Calculated results with some random noise added

crystal	space group	system	theory	remark	result
HfZrO4	Pc	Y on Hf's site next to Y on Zr's site, an ordered alloy	approximate HSE06	the host may rearrange around Y_Hf–Y_Zr(+2); the host may rearrange around Y_Hf–Y_Zr(+1)	E(+2/+1) - E_VBM 0.41 eV
monoclinic hafnium(IV) oxide	-	niobium substituting for hafnium next to fluorine substituting for oxygen	approximate HSE06	some electrons of F_O–Nb_Hf(-3) may be the host's own	E(0/-3) - E_VBM 4.93 eV